# Surrogate-model predictions for known or invented materials (not simulated directly)

With ML-r²SCAN, we obtain for the (101) surface of Cr6SnRu63Rh2 (Cm) a workfunction of 4.8 eV.
With ML-r²SCAN, we obtain for S in dilute solid solution in Sn (I41/amd) a heat of solution ΔH_sol from the pure element of 0.0 eV.